Estimated by a model fitted to DFT

surrogate r2SCAN+rVV10 run on film of Hf(0001) [P63/mmc] on PbS(100) [Fm-3m] (remark: this method failed a lab check: work of separation) finished: separation work = 3.02 J/m^2